Estimated by a model fitted to DFT

Q: What does ML-estimated r2SCAN+rVV10 give for orthorhombic NiSi (111) on top of cubic VN (100)?
A: The work of separation is 2.19 J m⁻².

Q: What does ML-estimated r2SCAN+rVV10 give for cubic TaN (100) on top of orthorhombic Ag₂GeO₃ (001) (remark: this method failed a lab check: work of separation)?
A: The work of separation is 2.21 J m⁻².

Task: estimate the ML-estimated r2SCAN+rVV10 result for rhombohedral Ni₃Se₂ (101̄1) on top of tetragonal CoSn₂ (101).
Answer: work of separation 1.23 J m⁻²

Q: What does ML-estimated r2SCAN+rVV10 give for cubic BaMoO₃ (100) on top of rhombohedral B₁₃C₂ (0001)?
A: The work of separation is 3.05 J m⁻².

Q: What does ML-estimated r2SCAN+rVV10 give for Fm-3m GeTe(111) on R-3m YOF(0001)?
A: The work of separation is 0.24 J m⁻².

Q: What does ML-estimated r2SCAN+rVV10 give for P6/mmm ScB2(10-11) on P6/mmm TaB2(10-12)?
A: The work of separation is 3.14 J m⁻².

Q: What does ML-estimated r2SCAN+rVV10 give for Fm-3m Au(110) on C2/m TiO(001)?
A: The work of separation is 2.57 J m⁻².

Task: estimate the ML-estimated r2SCAN+rVV10 result for hexagonal close-packed Os (0001) on top of face-centered cubic Au (110).
Answer: work of separation 3.25 J m⁻²

Task: estimate the ML-estimated r2SCAN+rVV10 result for R-3m CsICl2(10-11) on Fm-3m ZrO2(110).
Answer: work of separation 0.92 J m⁻²

Task: estimate the ML-estimated r2SCAN+rVV10 result for Pnma MoGe2(001) on P63/mmc Zr(10-10).
Answer: work of separation 3.99 J m⁻²

Q: What does ML-estimated r2SCAN+rVV10 give for cubic Laves phase NdPt₂ (100) on top of rhombohedral LaAlO₃ (011̄2) (remark: this method failed a lab check: work of separation)?
A: The work of separation is 2.84 J m⁻².

Task: estimate the ML-estimated r2SCAN+rVV10 result for B2 LiTl (110) on top of tetragonal MoO₂ (101).
Answer: work of separation 1.92 J m⁻²

Q: What does ML-estimated r2SCAN+rVV10 give for tetragonal Co₂B (101) on top of cubic V₃Ge (110)?
A: The work of separation is 5.67 J m⁻².

Task: estimate the ML-estimated r2SCAN+rVV10 result for cubic TiW (110) [bcc (110)] on top of α-Ta (110).
Answer: work of separation 5.77 J m⁻²

Task: estimate the ML-estimated r2SCAN+rVV10 result for full-Heusler Co₂FeAl (100) on top of cubic GaSb (100) (remark: this method failed a lab check: work of separation).
Answer: work of separation 2.65 J m⁻²

Task: estimate the ML-estimated r2SCAN+rVV10 result for cubic antiperovskite Sr₃BiN (110) on top of cubic CdTe (110).
Answer: work of separation 0.75 J m⁻²

Q: What does ML-estimated r2SCAN+rVV10 give for a film of Be (0001) on VSi₂ (0001) (remark: this method has passed no lab check, and failed one on pairs that react)?
A: The work of separation is 2.89 J m⁻².

Task: estimate the ML-estimated r2SCAN+rVV10 result for a film of Ca (111) on zinc blende-structured SiC (110) (remark: this method failed its lab check).
Answer: work of separation 2.35 J m⁻²

Task: estimate the ML-estimated r2SCAN+rVV10 result for Pm-3n V3Si(110) on P-3m1 ZrSe2(0001) (remark: this method failed a lab check: work of separation).
Answer: work of separation 2.31 J m⁻²

Task: estimate the ML-estimated r2SCAN+rVV10 result for cubic ZnGa₂O₄ (100) on top of NaCl-type NaH (100).
Answer: work of separation 1.18 J m⁻²

Task: estimate the ML-estimated r2SCAN+rVV10 result for cubic Rb₂S (110) on top of tetragonal MgF₂ (100).
Answer: work of separation 0.57 J m⁻²

Task: estimate the ML-estimated r2SCAN+rVV10 result for orthorhombic IrGe (001) on top of hexagonal Ho (101̄1).
Answer: work of separation 3.82 J m⁻²

Q: What does ML-estimated r2SCAN+rVV10 give for cubic CeO₂ (110) on top of tetragonal Cu₂ZnSnSe₄ (100)?
A: The work of separation is 0.41 J m⁻².

Q: What does ML-estimated r2SCAN+rVV10 give for Pm-3m LaSn3(100) on Pnma TiSi(001)?
A: The work of separation is 1.88 J m⁻².